Learned estimates of DFT results for real and hypothetical materials (not simulated directly):

Within ML-DFT-HSE06, a Dy substitutional on Ru in RuY3O6 (Cmc21) (remark: further charges may be stable; 4f levels left out) is found to have a transition level above valence band (0/-1) of 1.62 eV. Within ML-DFT-HSE06, Si on Al's site in Al2SbAs (I-42d) (remark: further charges may be stable) is found to have a transition level above valence band (0/-1) of 1.75 eV. Nb on Ge's site in Lu2Ge4O11 (C2/c) was studied in ML-DD-RSH-CAM (remark: further charges may be stable), where its transition level above valence band (0/-1) equals 6.52 eV. V_Te in ordered AgAlTe₁.₅S₀.₅ (C2, No. 5) was studied in ML-DFT-HSE06 (remark: further charges may be stable), where its transition level above valence band (0/-1) equals 1.37 eV. Within ML-DFT-HSE06, S_Br in SrBiO₂Br (Cmcm, No. 63) (remark: further charges may be stable) is found to have a transition level above valence band (0/-1) of 1.16 eV. Within ML-r²SCAN with HSE06 band edges, As vacancy in MgSnAsP (I212121) (remark: further charges may be stable) is found to have a transition level above valence band (0/-1) of 0.90 eV. Al_Sn in kesterite Cu₂BeSnSe₄ was studied in ML-DFT-HSE06 (remark: further charges may be stable), where its transition level above valence band (0/-1) equals 0.05 eV. Within ML-r²SCAN+rVV10 with HSE06 band edges, Zn on In's site in HgIn4P4S (R3m) (remark: further charges may be stable) is found to have a transition level above valence band (0/-1) of 0.00 eV. Er on As's site in Zn7SnAs2P4 (P-1) was studied in ML-DFT-HSE06 (remark: further charges may be stable; 4f levels left out), where its transition level above valence band (0/-1) equals 0.48 eV. Hf on Y's site in YF3 (Pnma) was studied in ML-DFT-HSE06 (remark: further charges may be stable), where its transition level above valence band (0/-1) equals 9.09 eV. V_O in Nb₄In₆O₁₉ (P4/nmm, No. 129) was studied in ML-DD-RSH-CAM (remark: further charges may be stable), where its transition level above valence band (0/-1) equals 4.09 eV. Within ML-r²SCAN with HSE06 band edges, Sn_Bi in BaHo₄Bi₄I₂O₁₂ (P6̄m2, No. 187) (remark: further charges may be stable; 4f levels left out) is found to have a transition level above valence band (0/-1) of 1.14 eV. Mg on Al's site in Al4Zn2SiSnN8 (P21/c) was studied in ML-DFT-HSE06 (remark: further charges may be stable), where its transition level above valence band (0/-1) equals 0.57 eV. C_Sb in half-Heusler TbPtSb was studied in ML-r²SCAN with HSE06 band edges (remark: further charges may be stable; 4f levels left out), where its transition level above valence band (0/-1) equals 0.01 eV. Within ML-DFT-HSE06, Ba vacancy in Ba4Nb2O9 (P321) (remark: further charges may be stable) is found to have a transition level above valence band (0/-1) of 1.01 eV. Within ML-DFT-HSE06, N_O in SnAs₂O₅ (C2/c, No. 15) (remark: further charges may be stable) is found to have a transition level above valence band (0/-1) of 1.34 eV.